Neural-network predictions for known or invented materials (not calculations)

ML-r2SCAN, quasi-harmonic to first order gives Ce$_2$SiS (space group I4$_1$/amd, #141) a r²SCAN orientation-averaged coefficient of linear thermal expansion at 300 K of 10.3 ppm/K.